Surrogate-model predictions

crystal & functional & remark & work of separation W$_{sep}$ [J/m^2] \\
\hline
La$_{2}$Si$_{2}$O$_{7}$ (011)/Li$_{2}$S (110) & ML-estimated r²SCAN+rVV10 & - & 0.94 \\
LuRh$_{2}$ (111)/CoB (001) & ML-estimated r²SCAN+rVV10 & - & 4.54 \\
Ti$_{3}$InN (100)/Pt (111) & ML-estimated r²SCAN+rVV10 & - & 5.03 \\
Pa (101)/Mg (10-10) & ML-estimated r²SCAN+rVV10 & - & 2.08 \\
Zn (0001)/BaAg$_{2}$ (011) & ML-estimated r²SCAN+rVV10 & - & 1.25 \\
film of Al$_{3}$Sc (111) on WO$_{2}$ (111) & ML-estimated r²SCAN+rVV10 & this method has passed no lab check, and failed one on pairs that react & 1.88 \\
Pm-3m YbHg(100) on Pa-3 MgTe2(100) & ML-estimated r²SCAN+rVV10 & this method failed a lab check: work of separation & 2.68 \\
Nb$_{3}$Ge (100)/ZrRu (100) & ML-estimated r²SCAN+rVV10 & - & 5.08 \\
ZrRh$_{3}$ (111)/Ag (111) & ML-estimated r²SCAN+rVV10 & - & 3.27 \\
film of Pt (001) on CoSi$_{2}$ (110) & ML-estimated r²SCAN+rVV10 & this method has passed no lab check, and failed one on pairs that react & 4.75 \\
P63/mmc LaSeF(0001) on Pmn21 Cu3AsS4(010) & ML-estimated r²SCAN+rVV10 & - & 0.44 \\
MgBr$_{2}$ (0001)/Cs$_{2}$PbCl$_{6}$ (111) & ML-estimated r²SCAN+rVV10 & - & 0.2 \\
RuO$_{2}$ (100)/monoclinic Ga$_{2}$O$_{3}$ (100) & ML-estimated r²SCAN+rVV10 & this method failed a lab check: work of separation & 1.09 \\
Ag (110)/Ir (111) & ML-estimated r²SCAN+rVV10 & - & 2.94 \\
film of Ca (111) on MgWO$_{4}$ (−111) & ML-estimated r²SCAN+rVV10 & this method failed a lab check: a work of adhesion's change between two substrates & 1.74 \\
Pd(111) on HfO2(001) (tetragonal zirconia structure) & ML-estimated r²SCAN+rVV10 & this method failed a lab check: a work of adhesion's change between two substrates & 1.32 \\
Pb (111)/YPt$_{3}$ (100) & ML-estimated r²SCAN+rVV10 & - & 2.9 \\
CdSiAs$_{2}$ (110)/CaO (100) & ML-estimated r²SCAN+rVV10 & - & 0.41 \\
P4/mbm Mo3B2(110) on P213 CoSi(100) & ML-estimated r²SCAN+rVV10 & - & 4.68 \\
Fe (111)/Ag (111) & ML-estimated r²SCAN+rVV10 & - & 2.4 \\
film of CuPd (110) on Ta$_{2}$C (0001) & ML-estimated r²SCAN+rVV10 & this method has passed no lab check, and failed one on pairs that react & 4.95 \\
NbPd$_{3}$ (112)/ZrMo$_{2}$ (111) & ML-estimated r²SCAN+rVV10 & - & 4.61 \\
P42/mnm IrO2(110) on Fm-3m Rb2TeCl6(100) & ML-estimated r²SCAN+rVV10 & this method failed a lab check: work of separation & 0.59 \\
LiTl (110)/NiMnSb (111) & ML-estimated r²SCAN+rVV10 & - & 1.86 \\
film of Au (001) on LaAlO$_{3}$ (10−14) & ML-estimated r²SCAN+rVV10 & this method failed a lab check: a work of adhesion's change between two substrates & 0.9 \\
Sn (100)/SrP (10-10) & ML-estimated r²SCAN+rVV10 & this method failed a lab check: work of separation & 1.19 \\
Ag$_{2}$SiO$_{3}$ (011)/RbTbS$_{2}$ (10-14) & ML-estimated r²SCAN+rVV10 & - & 1.24 \\
R-3 Pd20Te7(11-20) on P63/mmc Ti(10-10) & ML-estimated r²SCAN+rVV10 & - & 4.31 \\
NbAs (101)/Sc$_{2}$C (10-10) & ML-estimated r²SCAN+rVV10 & - & 2.57 \\
Pm-3m BaZrO3(110) on I-42d CdSnP2(101) & ML-estimated r²SCAN+rVV10 & - & 0.88 \\
R-3c LaCuO3(10-14) on P63/mmc Co(0001) & ML-estimated r²SCAN+rVV10 & - & 2.95 \\
NiSi (111)/Cs$_{2}$TeCl$_{6}$ (110) & ML-estimated r²SCAN+rVV10 & this method failed a lab check: work of separation & 0.75 \\